Task: estimate the ML-r²SCAN+rVV10 result for I41/amd ScVO4(100) on Pnma InSbS3(001) (remark: this method failed a lab check).
Answer: work of interfacial separation 0.3 J m-2

Task: estimate the ML-r²SCAN+rVV10 result for Pnma MoO3(100) on C2/c VS4(11-1) (remark: this method failed a lab check).
Answer: work of interfacial separation 0.3 J m-2

Q: What does ML-r²SCAN+rVV10 give for P63/mmc PtSn(10-10) on P-4m2 InGaP2(100) [zincblende (110)] (remark: this method failed a lab check)?
A: The work of interfacial separation is 1.2 J m-2.

Q: What does ML-r²SCAN+rVV10 give for rock-salt NbN (100) with a NbPd3 (001) overlayer (remark: this method failed a lab check)?
A: The work of interfacial separation is 3.1 J m-2.

Task: estimate the ML-r²SCAN+rVV10 result for Ir (110) with a Ti5Te4 (100) overlayer (remark: this method failed a lab check).
Answer: work of interfacial separation 2.7 J m-2

Task: estimate the ML-r²SCAN+rVV10 result for SrMoO4 (101) with a PdGa (100) overlayer (remark: this method failed a lab check).
Answer: work of interfacial separation 0.6 J m-2

Task: estimate the ML-r²SCAN+rVV10 result for AlInAs2 (100) [zincblende (110)] with a CaPtO3 (010) overlayer (remark: this method failed a lab check).
Answer: work of interfacial separation 2.1 J m-2

Q: What does ML-r²SCAN+rVV10 give for Cmcm BaPd(010) on Fm-3m HoAs(100), fit 2 (remark: this method failed a lab check)?
A: The work of interfacial separation is 0.8 J m-2.